Output of a DFT surrogate for materials that may not exist (not simulated directly):

Within ML-r2SCAN+rVV10 with HSE06 band edges, the NdSe<sub>2</sub>(100) [P2<sub>1</sub>/c]/CdSe(110) [F-43m] heterointerface (remark: 4f levels left out) is found to have a ΔE<sub>v</sub> (NdSe<sub>2</sub> relative to CdSe) of 0.66 eV.
Pm-3m Ca3BiN(110) on C2/c LuNbO4(010) was studied in ML-r2SCAN+rVV10 with HSE06 band edges, where its ΔE<sub>v</sub> (Ca<sub>3</sub>BiN relative to LuNbO<sub>4</sub>) equals 5.07 eV.
Within ML-r2SCAN+rVV10 with HSE06 band edges, the LaYO<sub>3</sub>(100) [Pnma]/GaAs(110) [F-43m] heterointerface is found to have a ΔE<sub>v</sub> (LaYO<sub>3</sub> relative to GaAs) of -2.88 eV.
the Ta<sub>3</sub>N<sub>5</sub>(110) [Cmcm]/ZnAl<sub>2</sub>O<sub>4</sub>(111) [Fd-3m] heterointerface was studied in ML-r2SCAN+rVV10 with HSE06 band edges, where its ΔE<sub>v</sub> (Ta<sub>3</sub>N<sub>5</sub> relative to ZnAl<sub>2</sub>O<sub>4</sub>) equals 1.53 eV.
Within ML-r2SCAN+rVV10 with HSE06 band edges, the Ca<sub>2</sub>V<sub>2</sub>O<sub>7</sub>(001) [P-1]/CoAl<sub>2</sub>O<sub>4</sub>(110) [Fd-3m] heterointerface is found to have a ΔE<sub>v</sub> (Ca<sub>2</sub>V<sub>2</sub>O<sub>7</sub> relative to CoAl<sub>2</sub>O<sub>4</sub>) of -1.81 eV.
the Na<sub>2</sub>O(111) [Fm-3m]/AlSb(110) [F-43m] heterointerface was studied in ML-r2SCAN+rVV10 with HSE06 band edges, where its ΔE<sub>v</sub> (Na<sub>2</sub>O relative to AlSb) equals -0.38 eV.
the AgCl(100) [Fm-3m]/CaHI(001) [P4/nmm] heterointerface, lattice match 2 was studied in ML-r2SCAN+rVV10 with HSE06 band edges, where its ΔE<sub>v</sub> (AgCl relative to CaHI) equals 0.96 eV.
Within ML-r2SCAN+rVV10 with HSE06 band edges, the La<sub>2</sub>O<sub>2</sub>S(01-11) [P-3m1]/SrTiN<sub>2</sub>(001) [P4/nmm] heterointerface is found to have a ΔE<sub>v</sub> (La<sub>2</sub>O<sub>2</sub>S relative to SrTiN<sub>2</sub>) of -1.55 eV.
the Ba<sub>2</sub>TiO<sub>4</sub>(10-1) [P2<sub>1</sub>/c]/Si(110) [Fd-3m] heterointerface was studied in ML-r2SCAN+rVV10 with HSE06 band edges, where its ΔE<sub>v</sub> (Ba<sub>2</sub>TiO<sub>4</sub> relative to Si) equals -3.54 eV.
Within ML-r2SCAN+rVV10 with HSE06 band edges, the BN(0001) [P6<sub>3</sub>/mmc]/Cu<sub>2</sub>ZnGeTe<sub>4</sub>(100) [I-4] heterointerface is found to have a ΔE<sub>v</sub> (BN relative to Cu<sub>2</sub>ZnGeTe<sub>4</sub>) of -1.61 eV.
the PaCl<sub>5</sub>(11-1) [C2/c]/Ca<sub>4</sub>P<sub>2</sub>O(101) [I4/mmm] heterointerface was studied in ML-r2SCAN+rVV10 with HSE06 band edges, where its ΔE<sub>v</sub> (PaCl<sub>5</sub> relative to Ca<sub>4</sub>P<sub>2</sub>O) equals -2.94 eV.
Within ML-r2SCAN+rVV10 with HSE06 band edges, P21/m ZrSe3(001) on Imma SiB3(100) is found to have a ΔE<sub>v</sub> (ZrSe<sub>3</sub> relative to SiB<sub>3</sub>) of 0.63 eV.
Within ML-r2SCAN+rVV10 with HSE06 band edges, I41/a HfGeO4(001) on P63mc ZnO(10-10) is found to have a ΔE<sub>v</sub> (HfGeO<sub>4</sub> relative to ZnO) of -1.61 eV.
Within ML-r2SCAN+rVV10 with HSE06 band edges, the TlSbTe<sub>2</sub>(0001) [R-3m]/LiI(111) [Fm-3m] heterointerface, lattice match 2 is found to have a ΔE<sub>v</sub> (TlSbTe<sub>2</sub> relative to LiI) of 1.81 eV.
Within ML-r2SCAN+rVV10 with HSE06 band edges, the Mg<sub>2</sub>GeO<sub>4</sub>(111) [Fd-3m]/BaNb<sub>2</sub>O<sub>6</sub>(001) [C222<sub>1</sub>] heterointerface is found to have a ΔE<sub>v</sub> (Mg<sub>2</sub>GeO<sub>4</sub> relative to BaNb<sub>2</sub>O<sub>6</sub>) of -0.08 eV.
R-3m CsICl2(10-11) on P63/mmc LaSeF(10-10) was studied in ML-r2SCAN+rVV10 with HSE06 band edges, where its ΔE<sub>v</sub> (CsICl<sub>2</sub> relative to LaSeF) equals -1.14 eV.
Within ML-r2SCAN+rVV10 with HSE06 band edges, the Fe<sub>2</sub>O<sub>3</sub>(0001) [R-3c]/BaAgP(11-20) [P6<sub>3</sub>/mmc] heterointerface is found to have a ΔE<sub>v</sub> (Fe<sub>2</sub>O<sub>3</sub> relative to BaAgP) of -2.40 eV.
Within ML-r2SCAN+rVV10 with HSE06 band edges, the BaMgF<sub>4</sub>(010) [Cmc2<sub>1</sub>]/SiGe(110) [F-43m] heterointerface is found to have a ΔE<sub>v</sub> (BaMgF<sub>4</sub> relative to SiGe) of -6.40 eV.
the LiF(100) [Fm-3m]/CsH(100) [Fm-3m] heterointerface was studied in ML-r2SCAN+rVV10 with HSE06 band edges, where its ΔE<sub>v</sub> (LiF relative to CsH) equals -4.76 eV.
Within ML-r2SCAN+rVV10 with HSE06 band edges, Fd-3m ZnCr2O4(111) on P-3m1 MgBr2(0001) is found to have a ΔE<sub>v</sub> (ZnCr<sub>2</sub>O<sub>4</sub> relative to MgBr<sub>2</sub>) of 1.82 eV.
the Ba<sub>3</sub>GeO(010) [Pnma]/MoSe<sub>2</sub>(0001) [P6<sub>3</sub>/mmc] heterointerface was studied in ML-r2SCAN+rVV10 with HSE06 band edges, where its ΔE<sub>v</sub> (Ba<sub>3</sub>GeO relative to MoSe<sub>2</sub>) equals 1.06 eV.
Within ML-r2SCAN+rVV10 with HSE06 band edges, the Li<sub>2</sub>CN<sub>2</sub>(101) [I4/mmm]/PoO<sub>2</sub>(111) [Fm-3m] heterointerface is found to have a ΔE<sub>v</sub> (Li<sub>2</sub>CN<sub>2</sub> relative to PoO<sub>2</sub>) of 1.04 eV.
Within ML-r2SCAN+rVV10 with HSE06 band edges, the AlP(100) [F-43m]/RuSe<sub>2</sub>(100) [Pa-3] heterointerface is found to have a ΔE<sub>v</sub> (AlP relative to RuSe<sub>2</sub>) of -0.11 eV.
P4/nmm NaMgAs(101) on P63mc InN(11-20) was studied in ML-r2SCAN+rVV10 with HSE06 band edges, where its ΔE<sub>v</sub> (NaMgAs relative to InN) equals 0.71 eV.